{"compound": "Ca5Sn2As6", "space_group": "Pbam, no. 55", "method": "ML-r2SCAN+rVV10", "highest lattice vibrational frequency [cm^-1]": 264}